amorphous germanium-arsenic-selenium (21 at.% Ge, 44 at.% As and 35 at.% Se) by ML-r²SCAN+rVV10 (remark: a learned potential made the glass) → tensile modulus 24 GPa
a-Al32.6Ge3.9Si2.3O61.2 by ML-r²SCAN+rVV10 (remark: a learned potential made the glass) → tensile modulus 150 GPa
a-Hf23.3Si8.1Al2.4O66.3 by ML-r²SCAN+rVV10 (remark: a learned potential made the glass) → tensile modulus 125 GPa
amorphous Hf30As10Te60 by ML-r²SCAN+rVV10 (remark: a learned potential made the glass) → tensile modulus 33 GPa
55.3Ta2O5·24.6TiO2·12.3Nb2O5·7.9La2O3 glass by ML-r²SCAN+rVV10 (remark: a learned potential made the glass) → tensile modulus 89 GPa
a-SiC:H (28 at.% Si, 55 at.% C and 17 at.% H, ρ = 2.342 g/cm³) by ML-r²SCAN+rVV10 (remark: a learned potential made the glass) → tensile modulus 186 GPa
a-B:H (72 at.% B and 28 at.% H, ρ = 1.620 g/cm³) by ML-r²SCAN+rVV10 (remark: a learned potential made the glass) → tensile modulus 113 GPa
a-Hf24Al12.2Ba5.9O29.5N28.4 by ML-r²SCAN+rVV10 (remark: a learned potential made the glass) → tensile modulus 125 GPa
amorphous lutetium-antimony-selenium (21 at.% Lu, 23 at.% Sb and 56 at.% Se) by ML-r²SCAN+rVV10 (remark: a learned potential made the glass) → tensile modulus 32 GPa
a-Hf25.5Al9.4O65.1 by ML-r²SCAN+rVV10 (remark: a learned potential made the glass) → tensile modulus 155 GPa
amorphous Zn11Se89 by ML-r²SCAN+rVV10 (remark: a learned potential made the glass) → tensile modulus 15 GPa
amorphous Sn53Ga23Ta14Si10 oxide by ML-r²SCAN+rVV10 (remark: a learned potential made the glass) → tensile modulus 115 GPa
amorphous Sn88Mo12 oxide by ML-r²SCAN+rVV10 (remark: a learned potential made the glass) → tensile modulus 117 GPa
amorphous Ta71Ni21P8 oxide by ML-r²SCAN+rVV10 (remark: a learned potential made the glass) → tensile modulus 89 GPa
cobalt-aluminum-zirconium amorphous alloy (72 at.% Co, 15 at.% Al and 13 at.% Zr) by ML-r²SCAN (remark: a learned potential made the glass; the modulus is about 15% above a fully relaxed glass's) → tensile modulus 140 GPa
amorphous gallium-arsenic-sulfur (62 at.% Ga, 12 at.% As and 26 at.% S) by ML-r²SCAN+rVV10 (remark: a learned potential made the glass) → tensile modulus 69 GPa
amorphous nickel-titanium-nitrogen (63 at.% Ni, 22 at.% Ti and 15 at.% N) by ML-r²SCAN (remark: a learned potential made the glass; the modulus is about 15% above a fully relaxed glass's) → tensile modulus 138 GPa
a-Hf17Si11Zr5.3O66.7 by ML-r²SCAN+rVV10 (remark: a learned potential made the glass) → tensile modulus 112 GPa
a-Al20.1Sc10.4P6.7O62.7 by ML-r²SCAN+rVV10 (remark: a learned potential made the glass) → tensile modulus 116 GPa
amorphous Si58Sr36Mg6 oxide by ML-r²SCAN+rVV10 (remark: a learned potential made the glass) → tensile modulus 65 GPa
amorphous As63Hf16C14Bi7 oxide by ML-r²SCAN+rVV10 (remark: a learned potential made the glass) → tensile modulus 51 GPa
amorphous Ge14Si55Te31 by ML-r²SCAN+rVV10 (remark: a learned potential made the glass) → tensile modulus 51 GPa
a-In22.3W8.2Ge3.8O65.7 by ML-r²SCAN+rVV10 (remark: a learned potential made the glass) → tensile modulus 83 GPa
a-Si19.6P8.7Al6.6O53.4N11.7 by ML-r²SCAN+rVV10 (remark: a learned potential made the glass) → tensile modulus 92 GPa
amorphous La85Al11Hf4 oxynitride with 45% N by ML-r²SCAN+rVV10 (remark: a learned potential made the glass) → tensile modulus 74 GPa
amorphous B51Nb49 oxide by ML-r²SCAN+rVV10 (remark: a learned potential made the glass) → tensile modulus 53 GPa
53.4ZrO2·13.6Sc2O3·20.5HfO2·12.5TiO2 glass by ML-r²SCAN+rVV10 (remark: a learned potential made the glass) → tensile modulus 140 GPa
a-Hf26.4Nb4.3Al2.3O67 by ML-r²SCAN+rVV10 (remark: a learned potential made the glass) → tensile modulus 143 GPa
amorphous germanium-silicon-selenium (23 at.% Ge, 5 at.% Si and 72 at.% Se) by ML-r²SCAN+rVV10 (remark: a learned potential made the glass) → tensile modulus 13 GPa
amorphous molybdenum-tungsten-nitrogen (65 at.% Mo, 15 at.% W and 20 at.% N) by ML-r²SCAN (remark: a learned potential made the glass; the modulus is about 15% above a fully relaxed glass's) → tensile modulus 208 GPa
amorphous germanium-antimony-selenium (4 at.% Ge, 28 at.% Sb and 68 at.% Se) by ML-r²SCAN+rVV10 (remark: a learned potential made the glass) → tensile modulus 19 GPa
a-Si17Hf13.5Sr4.2O65.3 by ML-r²SCAN+rVV10 (remark: a learned potential made the glass) → tensile modulus 84 GPa